Surrogate-model predictions

## BeO (space group P63mc), As migration by the interstitial mechanism, wurtzite, charge -1
ML-HSE06 results
long-range migration barrier: 1.4 eV

## Al2O3 (space group C2/m), interstitial Fe atoms in charge state +2, θ-phase
surrogate HSE06 results
migration barrier: 0.56 eV

## SiC (space group P63mc), Sn hopping via vacancies, 4H, on C's site, paired with a vacancy of C, charge -2
surrogate r2SCAN results
migration energy: 4.53 eV

## LiTaO3, As interstitial in the +1 charge state, rhombohedral
ML-predicted r2SCAN results
diffusion barrier: 1.11 eV

## bulk hexagonal BN, Cl on N moving with a neighbouring V_N [+3]
ML-estimated r2SCAN results
migration barrier: 5.17 eV

## orthorhombic YF3, interstitial Ge atoms with charge 0
ML-predicted r2SCAN results
migration barrier: 0.62 eV

## LaAlO3 (space group R-3c), interstitial Br diffusion, rhombohedral, charge +3
ML-estimated HSE06 results
energy barrier for diffusion (excluding formation): 2.29 eV

## HfO2 (space group P21/c), -1 state of N_O with a neighbouring V_O, monoclinic
ML-r2SCAN results
activation energy for migration: 3.05 eV

## CaF2 (space group Fm-3m), Te migration by the interstitial mechanism, fluorite-type, charge +2
surrogate HSE06 results
migration barrier: 1.64 eV

## tetragonal ZrO2, Ta interstitial in charge state +2
estimated r2SCAN results
energy barrier for diffusion (excluding formation): 2.1 eV

## fcc Ag, Zn_Ag–V_Ag complex
ML-predicted r2SCAN results
kinetic barrier to long-range diffusion: 0.59 eV

## TiO2 (space group I41/amd), Sb atom at an interstitial site with charge +1, anatase
ML-predicted r2SCAN results
activation energy for migration: 1.12 eV

## bixbyite In2O3, mobile interstitial Ge, q = +4
estimated r2SCAN results
migration energy: 1.5 eV

## Y2O3, Ni in interstitial configuration with charge +1, bixbyite
surrogate r2SCAN results
long-range migration barrier: 0.92 eV

## TiSi2 (space group Fddd), Nb_Si–V_Si complex, C54
ML-r2SCAN results
rate-limiting migration barrier: 1.59 eV

## Ni (space group Fm-3m), Ru on the Ni site paired with a Ni vacancy, fcc
surrogate r2SCAN results
kinetic barrier to long-range diffusion: 1.5 eV

## InP (space group F-43m), Zr(i) carrying total charge +1, zinc-blende
ML-HSE06 results
long-range migration barrier: 1.7 eV

## wurtzite ZnO, diffusing Ge interstitials in charge state 0
ML-r2SCAN results
migration barrier: 0.8 eV

## zinc-blende BAs, substitutional Ba on the B sublattice diffusing with a B vacancy in the -2 charge state
ML-predicted r2SCAN results
migration enthalpy: 3.67 eV

## AlN (space group P63mc), Hf hopping via vacancies, wurtzite, on Al's site, paired with a vacancy of Al, charge -2
surrogate HSE06 results
migration energy: 2.74 eV

## InGaZnO4 (space group P2/m), P interstitial in charge state -1, ordered crystalline
ML-r2SCAN results
diffusion barrier: 1.02 eV

## C (space group Fd-3m), interstitial S atom in charge state +1, diamond-cubic
ML-r2SCAN results
energy barrier for diffusion (excluding formation): 2.33 eV

## ZnTe, +2 state of C_int, zinc-blende
ML-predicted HSE06 results
migration barrier: 0.85 eV

## Au, F(i), fcc
surrogate r2SCAN results
energy barrier for diffusion (excluding formation): 0.41 eV

## HfSiO4 (space group I41/amd), +1 state of the Pd interstitial, zircon-type
ML-predicted HSE06 results
activation energy for migration: 0.43 eV

## Si (space group Fd-3m), Sb(Si) diffusing via V(Si) in the -2 charge state, diamond-cubic
estimated r2SCAN results
migration barrier: 1.33 eV

## ZnS, interstitial Nb in the +4 charge state, zinc-blende
estimated HSE06 results
migration enthalpy: 1.65 eV

## zinc-blende ZnSe, +2 state of mobile interstitial Pt
ML-estimated HSE06 results
long-range migration barrier: 0.8 eV

## GaAs (space group F-43m), Zr interstitial in the +4 charge state, zinc-blende
ML-r2SCAN results
migration barrier: 1.87 eV

## InGaAs2 (space group P-4m2), Hf_i carrying total charge +2, ordered zinc-blende
ML-estimated r2SCAN results
migration barrier: 1.16 eV

## SnO (space group P4/nmm), As(i), q = -1, tetragonal
surrogate HSE06 results
migration enthalpy: 1.05 eV

## Sc2O3 (space group Ia-3), Sn atom at an interstitial site [+4], bixbyite
ML-predicted r2SCAN results
energy barrier for diffusion (excluding formation): 2.14 eV